Estimates, from a fitted model

# ML-estimated shear modulus μ [GPa]; ML-estimated thermal conductivity [W/(m K)]; ML-estimated Debye temperature [K]; ML-estimated formation enthalpy [eV atom⁻¹]
cubic Ba2MnO4 (Fd-3m): 46, 1.63, 342, -2.67
CuH8V4O6: 52, 3.69, 563, -1.28
Cd0.8Mn0.2GeAs2: 27, 2.65, 236, -0.13
Ca2Eu3Si7: 38, 2.94, 314, -0.60
Si0.7Al0.3O1.972H0.016: 37, 7.6, 524, -3.19
Nb0.85CoAs0.9Sb0.1: 80, 4.83, 386, -0.52
Y2PtO4: 70, 4.45, 391, -2.93
nickel orthotitanate: 75, 6.1, 581, -2.13